crystal & space group & case & theory & remark & result \\
\hline
KTa$_{0.25}$Nb$_{0.75}$O$_3$/lead hafnate heterostructure on YLuO$_3$(001) & - & - & an ML model of a dielectric-dependent hybrid with spin–orbit coupling & this method failed a lab check & electron barrier from the first layer into the second 1.0 eV \\
Ba$_2$CaWO$_6$ & I4/m, no. 87 & Ca-site La, under the most favorable growth conditions for the defect & ML-r2SCAN with HSE06 band edges & further charges may be stable & formation energy with Fermi level in mid gap -1.2 eV \\